Estimates, from a fitted model

In the case of MoLi3NO3, the room-temperature ML-estimated ΔH_f is -1.84 eV/atom.